Machine-learning estimates, not calculations

[estimated hybrid DFT (HSE06)] corundum (Al2O3), La–Ga defect pair (La_Al–Ga_Al): binding energy (positive if they attract) (Ga_Al(0) + La_Al(+2) → Ga_Al–La_Al(+2)) = 0.18 eV